Every entry in this file is a machine-learned estimate of what the listed functional would return, not a calculated or measured result. Some random noise has been added.

At the estimated HSE06 level, the binding energy (positive if they attract) (between neutral defects) for the complex formed by a vacancy on the O sublattice and interstitial Ti in α-SnO (P4/nmm) is 0.2 eV.
For arsenic on a host lattice site at the interface of a-Hf<sub>2</sub>La<sub>2</sub>O<sub>7</sub> on Si (001) (remark: an idealized interface; a learned potential made the glass), the estimated r²SCAN segregation energy (negative when the best interface site is more stable than a site inside the semiconductor) is -0.1 eV.
The relaxed work of separation (cost per unit area of detaching the film, with the impurity on the more favourable face) for the Ag (111)/Mo-terminated CuAl2-type Mo<sub>2</sub>B (001) junction incorporating magnesium at 1/2 monolayer coverage (remark: this method has passed no lab check, and failed one on pairs that react), according to estimated r²SCAN+rVV10, is about 2.6 J/m^2.
With the estimated HSE06 functional, the binding energy of the complex (isolated defects minus complex) for neutral defects for Re on W's site next to interstitial S in 2H-WS2 (P63/mmc) works out to 0.4 eV.
Modelling the oxygen interstitial trapped by a single SbV defect in diamond cubic Si (Fd-3m) with estimated HSE06, one finds that the interstitial trapping energy (energy before capture minus energy after, neutral charge states throughout) is 1.96 eV.
Within the estimated HSE06 approximation, the E_bind (neutral defects, energy released on pairing) for a gold–fluorine defect pair (Au_C–F_i) in diamond (C) takes the value about 2.2 eV.
Based on estimated r²SCAN, the segregation energy for the hafnium interstitial located at the SiGe (001)/a-Hf<sub>0.7</sub>Al<sub>0.3</sub>O<sub>1.59</sub>N<sub>0.18</sub> boundary (remark: an idealized interface; a learned potential made the glass) is estimated at -5.13 eV.
Estimated segregation energy per atom (most stable interface position minus a position inside the semiconductor) for the lithium interstitial at the Ti<sub>2</sub>In<sub>5</sub> (relaxed from COD 7222709)/SiGe (001) interface (remark: an idealized interface) (estimated r²SCAN): -1.21 eV.
The trap binding energy (last interstitial only, all species neutral, positive if trapped) obtained with estimated HSE06 for chlorine at an interstitial site trapped by a complex of one vacancy and one B on adjoining lattice sites in silicon-I is about 4.14 eV.
If estimated HSE06 is used for a defect pair of a Pd interstitial and Zn on the In site (Pd_i–Zn_In) in bixbyite In2O3, the resulting E_bind for neutral pair from neutral constituents (isolated defects minus complex) is about 3.0 eV.
Density functional theory with estimated HSE06 puts the E$_{bind}$ (energy released on pairing) for neutral defects for a lanthanum atom occupying a germanium lattice site adjacent to a boron atom occupying a germanium lattice site (La$_\text{Ge}$–B$_\text{Ge}$) in zinc-blende Si$_{0.5}$Ge$_{0.5}$ (F$\bar{4}$3m, cubic, chemically ordered alloy) at 0.8 eV.
